Estimates for ideal, clean interfaces

Calculations on a titanium diselenide (0001)/barium hydride chloride (001) junction with ML-r2SCAN+rVV10 (remark: this method failed a lab check: work of separation) yield a work of separation of 0.29 J/m².

Calculations on a PtSn(10-10)/lutetium(10-10) junction with ML-r2SCAN+rVV10 yield a work of separation of 3.35 J/m².

Calculations on a cubic copper(I) iodide (110)/Ag2BaSnS4(001) junction with ML-r2SCAN+rVV10 yield a work of separation of 0.31 J/m².

With ML-r2SCAN+rVV10, we obtain for Pnma Sb2Se3(100) on Pnma SrSnO3(001) a work of separation of 0.63 J/m².

With ML-r2SCAN+rVV10, we obtain for a lead(111)/magnesium oxide (100) junction (remark: this method failed a lab check: work of separation) a work of separation of 0.44 J/m².

With ML-r2SCAN+rVV10, we obtain for a Pd7Se2(10-1)/VRh3(100) junction a work of separation of 4.36 J/m².

With ML-r2SCAN+rVV10, we obtain for Pna21 BiInO3(010) on Cmc21 BaMgF4(010) a work of separation of 0.73 J/m².

With ML-r2SCAN+rVV10, we obtain for a LaCu2(0001)/erbium oxyselenide (0001) junction (remark: this method failed a lab check: work of separation) a work of separation of 1.52 J/m².

With ML-r2SCAN+rVV10, we obtain for a PtCoO2(0001)/lead sulfide (111) junction (remark: this method failed a lab check: work of separation) a work of separation of 1.84 J/m².

Calculations on a scandium antimonide (100)/zinc selenide (110) junction with ML-r2SCAN+rVV10 (remark: this method failed a lab check: work of separation) yield a work of separation of 0.3 J/m².

Calculations on an erbium antimonide (100)/copper(110) junction with ML-r2SCAN+rVV10 yield a work of separation of 1.94 J/m².

With ML-r2SCAN+rVV10, we obtain for a zirconium trialuminide (001)/nickel germanide (011) junction a work of separation of 2.5 J/m².

Calculations on a cobalt disilicide (111)/CuMnAs(100) junction with ML-r2SCAN+rVV10 yield a work of separation of 2.85 J/m².

With ML-r2SCAN+rVV10, we obtain for a ruthenium diboride (100)/niobium disilicide (10-10) junction a work of separation of 3.74 J/m².

With ML-r2SCAN+rVV10, we obtain for a VNi3(112)/LaCu2(0001) junction a work of separation of 3.65 J/m².

Calculations on a gallium antimonide (110)/beryllium silicon nitride (100) junction with ML-r2SCAN+rVV10 yield a work of separation of 1.33 J/m².

With ML-r2SCAN+rVV10, we obtain for P63/mmc Ru(0001) on Fm-3m VH2(111) a work of separation of 3.65 J/m².

Calculations on a zirconium carbide (100)/titanium aluminide (001) junction with ML-r2SCAN+rVV10 yield a work of separation of 3.41 J/m².

Calculations on a MnPd(110)/palladium monogermanide (111) junction with ML-r2SCAN+rVV10 yield a work of separation of 2.7 J/m².

With ML-r2SCAN+rVV10, we obtain for an yttrium phosphide (100)/LiC(101) junction (remark: this method failed a lab check: work of separation) a work of separation of 0.65 J/m².

Calculations on a magnesium oxide (100)/NaMgAs(001) junction with ML-r2SCAN+rVV10 yield a work of separation of 0.43 J/m².

Calculations on an YRh2(111)/potassium chloride (100) junction with ML-r2SCAN+rVV10 (remark: this method failed a lab check: work of separation) yield a work of separation of 0.73 J/m².

Calculations on a ZrIr3(110)/NbIr(100) junction with ML-r2SCAN+rVV10 yield a work of separation of 7.29 J/m².

With ML-r2SCAN+rVV10, we obtain for P6/mmm AlB2(0001) on P63/mmc ZrNi3(10-11) a work of separation of 5.1 J/m².

With ML-r2SCAN+rVV10, we obtain for Fm-3m Li2Te(110) on Pnma La2TiO5(001) a work of separation of 0.85 J/m².

Calculations on Fm-3m Rh(100) on I41/amd ThSiO4(110) with ML-r2SCAN+rVV10 (remark: this method failed a lab check: work of separation) yield a work of separation of 1.4 J/m².

Calculations on a vanadium aluminum carbide (0001)/chromium(100) junction with ML-r2SCAN+rVV10 yield a work of separation of 4.08 J/m².

With ML-r2SCAN+rVV10, we obtain for a Pd4Se(001)/lanthanum stannate (100) junction (remark: this method failed a lab check: work of separation) a work of separation of 2.03 J/m².

Calculations on a Co2AlSi2(01-11)/cubic copper(I) iodide (100) junction with ML-r2SCAN+rVV10 (remark: this method failed a lab check: work of separation) yield a work of separation of 0.78 J/m².

Calculations on a molybdenum disilicide (101)/copper(100) junction with ML-r2SCAN+rVV10 yield a work of separation of 3.32 J/m².

With ML-r2SCAN+rVV10, we obtain for a calcium(111)/iron carbide (010) junction a work of separation of 2.24 J/m².

With ML-r2SCAN+rVV10, we obtain for P4/mmm TaRu(101) on P6/mmm ThIr5(10-10) a work of separation of 5.13 J/m².